{"formula": "Sr3MnTe6", "sg": "P21/c", "xc": "ML-r2SCAN", "modulus of rigidity [GPa]": 15.5}